Output of a DFT surrogate (not simulated directly):

ML-HSE06 gives BaH2Ni3O10V2 (No. 166) a predicted energy gap of 4.02 eV.

ML-r2SCAN gives TlClO2 (P3121) a static relative permittivity of 16.2.

ML-r2SCAN+U gives the (100) surface of ZnFe2O4 (Cmcm) (from the bulk band edges) a valence band maximum below the vacuum level of 6.03 eV.

ML-r2SCAN+rVV10 with HSE06 band edges gives a film of barium stannate (110) on hafnium silicate (100) a band offset VBM(BaSnO3) − VBM(HfSiO4) of 0.44 eV.